Task: estimate the ML-r2SCAN shifted to the HSE06 gap result for Li3KSb2O5 (space group Cm).
Answer: n(0) 1.89